Machine-learning estimates, not calculations

At the estimated HSE06 level, an As atom occupying an In site next to Ga substituting for In in zinc-blende InP (F-43m) (remark: shallow levels aren't counted) shows a ε(+2/+1) − E_V of 0.61 eV. At the ML-HSE06 level, the Be interstitial and interstitial Na on neighbouring sites in wurtzite GaN (P63mc) shows a binding energy (attraction positive) for Be_i(+2) + Na_i(+1) + 2 e⁻ → Be_i–Na_i(+1) of -0.13 eV. At the estimated HSE06 level, substitutional Ag on the Ga site as a nearest neighbour of one Sr atom in place of a host Ga atom in β-Ga2O3 (C2/m) (remark: shallow levels aren't counted) shows a +1/0 thermodynamic level (from VBM) of 0.64 eV. At the ML-HSE06 level, a complex of Ag at an Al site and a Ge atom occupying an Al site in wurtzite AlN (remark: shallow levels aren't counted) shows a +1/0 charge-state transition energy above the VBM of 0.72 eV. At the estimated HSE06 level, a complex of Ba in place of one Al atom and Li in place of one Al atom in theta-Al2O3 (C2/m) (remark: shallow levels aren't counted) shows a thermodynamic charge transition level (+1/0) from the valence band of 1.14 eV. According to ML-HSE06, the nearest-neighbour configuration of the N-on-O substitution and one As atom in place of a host Hf atom in monoclinic HfO2 (remark: shallow levels aren't counted) has a position of the +4/0 level above the VBM of 1.57 eV. According to ML-estimated r2SCAN, interstitial Fe in charge state +2 in WSe2 (bulk 2H) has a migration enthalpy of 0.95 eV. At the estimated HSE06 level, a nearest-neighbor pair of a S_O substitution and Li replacing an In atom in cubic In2O3 shows a fixed-charge binding energy (q = +4) of 5.4 eV. According to ML-estimated HSE06, the La_Hf-O_Zr pair in HfZrO4 (Pc) (an ordered alloy) has a charge-neutral pair binding energy of 1.79 eV. According to surrogate HSE06, Na on the Cd sublattice with P on the Te sublattice as its nearest neighbour in zinc-blende CdTe (remark: shallow levels aren't counted) has a ε(0/-2) referenced to the valence band edge of 0.61 eV. According to ML-estimated HSE06, substitutional Br on the O sublattice next to substitutional Mg on the Ga sublattice in crystalline InGaZnO4, with Ga and Zn ordered in rows (remark: shallow levels aren't counted) has a +1/0 level relative to the VBM of 0.64 eV. According to ML-predicted HSE06, Mg substituting for Ga next to Sr substituting for Ga in zinc-blende GaAs (F-43m) has an energy lowering upon pairing, Mg_Ga(-1) + Sr_Ga(0) → Mg_Ga–Sr_Ga(-1) of 0.13 eV. According to ML-predicted r2SCAN, B migration by the interstitial mechanism in AlAs (F-43m) (zinc-blende, charge +3) has a long-range migration barrier of 0.89 eV. According to ML-estimated HSE06, the 1NN complex of a single Ba atom replacing Zr with one N atom in an interstitial position in monoclinic ZrO2 has a binding energy in the neutral charge state of 2.93 eV. According to ML-predicted HSE06, the K interstitial and a single Mn interstitial on neighbouring sites in silicon has a binding energy evaluated at the valence band's top of -0.4 eV. At the ML-estimated HSE06 level, interstitial Cl atoms in the +1 charge state in bixbyite Y2O3 shows a rate-limiting migration barrier of 1.81 eV. According to estimated HSE06, the nearest-neighbour pair of Ba at a site normally held by Zr and one Cu atom in place of a host Zr atom in zircon, ZrSiO4 has a complex binding energy for total charge -1 of 1.37 eV. According to ML-HSE06, a complex of substitutional O on the N sublattice and interstitial Co in Si2N2O (Cmc21) (remark: shallow levels aren't counted) has a location of ε(+3/+2) above the valence band edge of 0.17 eV. At the ML-predicted HSE06 level, Fe on the Si site next to Hf at a Si site in alpha-quartz SiO2 (remark: shallow levels aren't counted) shows a transition level above valence band (0/-1) of 2.52 eV. At the estimated HSE06 level, the nearest-neighbour configuration of the Na_i defect and the Si_Be substitutional defect in wurtzite BeO (remark: shallow levels aren't counted) shows a transition level for -1/-2 relative to the VBM of 8.46 eV. At the ML-HSE06 level, C at an interstitial site directly beside Cu occupying one Ti site in tetragonal SrTiO3 (remark: shallow levels aren't counted) shows a thermodynamic -1/-2 level above the valence band of 2.67 eV. According to ML-estimated HSE06, vacancy-assisted Ni on Ge sites (with V_Ge) [+1] in germanium has an activation energy for migration of 0.99 eV. According to estimated HSE06, a C_Si substitution beside a Be_Si substitution in β-Si3N4 (remark: shallow levels aren't counted) has a ε(-1/-2) referenced to the valence band edge of 2.09 eV. According to ML-estimated HSE06, Mn(i), q = +2 in GaP (zinc-blende) has a diffusion barrier of 0.86 eV. According to ML-HSE06, the nearest-neighbour configuration of substitutional Ti on the Zn site and the F_Se substitutional defect in zinc-blende ZnSe has a binding energy (positive if they attract) (between neutral defects) of 0.63 eV. At the ML-estimated HSE06 level, a nearest-neighbor pair of a Pt_Ge substitution and P at a Ge site in SiGe, ordered as zinc blende (the real alloy is random) (remark: shallow levels aren't counted) shows a thermodynamic +1/0 level above the valence band of 0.41 eV. According to surrogate HSE06, the O_N substitutional defect adjacent to a single In atom replacing B in hexagonal BN has a complex binding energy for total charge 0 of 3.07 eV. At the ML-HSE06 level, Mn on the Mo sublattice and an empty S lattice site on neighbouring sites in bulk 2H-MoS2 (remark: shallow levels aren't counted) shows a ε(+1/0) referenced to the valence band edge of 0.06 eV. According to ML-predicted r2SCAN, vacancy-assisted I on O sites (with V_O) carrying total charge +3 in GeO2 (α-quartz) has an energy barrier for diffusion (excluding formation) of 2.94 eV. According to surrogate HSE06, H on interstitial sites carrying total charge -1 in ZnTe (F-43m) (zinc-blende) has a hopping barrier for long-range diffusion of 0.87 eV. According to surrogate HSE06, Ga at a Sn site next to P substituting for O in litharge-type SnO has a binding energy in the neutral charge state of 0.94 eV. According to ML-estimated r2SCAN, Zr in interstitial configuration, q = +2 in La2O3 (P-3m1) (hexagonal) has a hopping barrier for long-range diffusion of 1.62 eV.